Properties predicted by machine learning for real and hypothetical materials (not first-principles results)

CuCd2GaS4 [Pmn21]; ML-HSE06; estimated band gap: 1.94 eV
Ga8As7PSe32 [P-4]; ML-r2SCAN+rVV10; bulk modulus: 24.4 GPa
P63mc zinc sulfide (10-10) [4H polytype]/C2/c bismuth dioxide (111) interface; ML-r2SCAN+rVV10 (remark: this method failed a lab check); work of separation: 1.22 J/m²
Ge impurity in Pd at T = 600 K; ML-r2SCAN; free energy of segregation to grain boundaries: -0.60 eV
Zn3CdTe8 [R-3]; ML-HSEsol; static dielectric constant: 22.9
LiLuGe2O4 [P4/nmm]; ML-r2SCAN; mean lattice thermal conductivity with one isotope of each element at 300 K by the Boltzmann equation in r2SCAN: 6.5 W/(m K)
CuVO3 [R3c], (01-18) slab; ML-r2SCAN; ionization potential: 5.66 eV
Li2Zr6Al7RuRh3 [R3m]; ML-r2SCAN; plasma frequency: 1.64 eV
interface of GaAs1−xPx (x = 0.4375) with In0.125Al0.125Ga0.75P, strained to AlAs0.25Sb0.75 (110); ML-HSE06 + spin-orbit coupling (remark: this method failed a lab check); electron barrier from the first layer into the second: 0.19 eV
Hf5Si3/silicon(110) interface, with segregated Be; ML-r2SCAN with HSE06 band edges (remark: this method failed a lab check); electron barrier: 0.41 eV
LuAlO3 [R-3]; ML-r2SCAN; electronic permittivity: 3.68
C5H8LiNO4 [P212121]; ML-r2SCAN+rVV10; formation energy: -0.66 eV/atom